Estimates from a network trained on simulations for known or invented materials (not first-principles results).

orthorhombic magnesium vanadium nickel oxide (Mg2V4Ni2O11) (Pba2) by ML-r2SCAN+U → shear modulus 74 GPa
stack of two CrTe2 monolayers by ML-r2SCAN+rVV10 (remark: this method failed a lab check) → work of separation 0.509 J/m²